Li2SiO3 (C2/m), at 300 K by ML-r2SCAN -> lattice thermal conductivity 13 W/(m K)
La2SeS2 (Imm2), at 300 K by ML-r2SCAN -> lattice thermal conductivity 4 W/(m K)
monoclinic Tl5BiSe2S2 (C2/m, no. 12), 300 K by ML-r²SCAN+rVV10 -> lattice thermal conductivity 0.5 W/(m K)
Sr2La2Ga6Cu2Se5S2 (Cmcm), at 300 K by ML-r2SCAN -> lattice thermal conductivity 1.3 W/(m K)
Rb3Na5H8 (R-3m), at 300 K by ML-r2SCAN -> lattice thermal conductivity 2.0 W/(m K)
monoclinic RaLuAgS3 (C2/m, no. 12), 300 K by ML-r²SCAN+rVV10 -> lattice thermal conductivity 1.2 W/(m K)
tetragonal AgInTeGeS4 (I-4, no. 82), 300 K by ML-r2SCAN -> lattice thermal conductivity 0.8 W/(m K)
HfNBr (R-3m), at 300 K by ML-r²SCAN+rVV10 -> lattice thermal conductivity 14 W/(m K)
monoclinic AgRh(SO4)2 (C2/m, no. 12), 300 K by ML-r2SCAN -> lattice thermal conductivity 1.5 W/(m K)
RaMg6NiO8 (P4/mmm), at 300 K by ML-r²SCAN+U -> lattice thermal conductivity 7 W/(m K)
potassium tetrasilicate wadeite, 300 K by ML-r2SCAN -> lattice thermal conductivity 4 W/(m K)
triclinic Tb2BiAsPtO9 (P1, no. 1), 300 K by ML-r2SCAN -> lattice thermal conductivity 3.5 W/(m K)
SbPPbS2O2 (R-3m), at 300 K by ML-r²SCAN+rVV10 -> lattice thermal conductivity 0.9 W/(m K)
monoclinic AlGa3B4S8 (P21, no. 4), 300 K by ML-r2SCAN -> lattice thermal conductivity 7 W/(m K)
triclinic Sr4Mg11Se6S9 (P-1, no. 2), 300 K by ML-r2SCAN -> lattice thermal conductivity 1.8 W/(m K)
monoclinic AgMg2AlSe4 (Cm, no. 8), 300 K by ML-r²SCAN+rVV10 -> lattice thermal conductivity 1.3 W/(m K)